Estimates, from a fitted model

Columns: ML-estimated band gap [eV]; ML-estimated Debye characteristic temperature [K]; ML-estimated Young's modulus [GPa]; ML-estimated highest optical phonon frequency [meV]; ML-estimated melting temperature T_m [K]
Sr$_{2.92}$Ca$_{0.08}$Al$_{2}$P$_{4}$ = 1.9, 334, 81, 52.7, 1704
GeS$_{4}$Sr$_{2}$ = 3.1, 255, 47.8, 52.0, 1500
DyCrS3 = 1.2, 360, 125, 46.0, 1750
Si$_{0.6}$Ge$_{0.4}$O$_{2}$ = 7.1, 480, 87, 137, 1414
In0.9Ga0.1As0.05P0.95 = 1.4, 308, 87, 42.4, 1249
Ca$_{3}$SSn (Pm$\bar{3}$m) = 0.8, 331, 76, 30.3, 1744
CuNiC$_{4}$N$_{3.8}$O$_{0.2}$ = 2.6, 248, 26.9, 280, 708
NaBi$_{0.96}$Ga$_{0.04}$S$_{2}$ = 1.0, 233, 53, 33.5, 1069